{"compound": "Al3Ni2Ca", "space_group": "No. 111", "method": "ML-DFT (r2SCAN)", "P-wave velocity VP [km/s]": 6.17}
{"compound": "PtRuY2C", "space_group": "No. 123", "method": "ML-DFT (r2SCAN)", "P-wave velocity VP [km/s]": 4.97}
{"compound": "MnPd5Cu2", "space_group": "P4mm", "method": "ML-DFT (r2SCAN)", "P-wave velocity VP [km/s]": 4.78}
{"compound": "Ga4Mg2Y3", "space_group": "No. 12", "method": "ML-DFT (r2SCAN)", "P-wave velocity VP [km/s]": 5.14}
{"compound": "Gd4AsTe2Se", "space_group": "No. 10", "method": "ML-r²SCAN+rVV10", "P-wave velocity VP [km/s]": 3.98}
{"compound": "C16H12Cl2HgN4O2", "space_group": "No. 2", "method": "ML-r²SCAN+rVV10", "P-wave velocity VP [km/s]": 3.12}
{"compound": "Mo3AlSe3", "space_group": "No. 176", "method": "ML-r²SCAN+rVV10", "P-wave velocity VP [km/s]": 3.69}
{"compound": "NbSe3Zn2", "space_group": "No. 88", "method": "ML-DFT (r2SCAN)", "P-wave velocity VP [km/s]": 3.96}